Machine-learning estimates, not calculations

surrogate r2SCAN+rVV10 gives TiN(100) (Fm-3m)/Ag2BaGeS4(001) (I-42m) (remark: this method failed a lab check: work of separation) a work of separation W_sep of 0.78 J m⁻².
surrogate r2SCAN+rVV10 gives CaUO4(01-12) (R-3m)/SrP(10-10) (P-62m) a work of separation W_sep of 1.67 J m⁻².
surrogate r2SCAN+rVV10 predicts that Mo5Ge3(110) (I4/mcm)/GaSb(110) (F-43m) (remark: this method failed a lab check: work of separation) has a work of separation W_sep of 2.15 J m⁻².
surrogate r2SCAN+rVV10 predicts that Ag5SbS4(010) (Cmc21)/LaTaO4(100) (P21/c) has a work of separation W_sep of 0.49 J m⁻².